Machine-learning estimates, not calculations

When Cmcm Pd3Te2 (110) deposited on I41md NbAs (103) is calculated with surrogate r²SCAN+rVV10, the work of separation is 1.77 J m⁻².
When Im-3m Cr (110) deposited on Pm-3n W (110) is calculated with surrogate r²SCAN+rVV10, the work of separation is 4.61 J m⁻².